Machine-learning estimates, not calculations

hexagonal Be(10-11)/trigonal Mg3Sb2(01-11)
functional: ML-r²SCAN+rVV10
remark: this method failed a lab check: work of separation
W_sep: 1.1 J m⁻²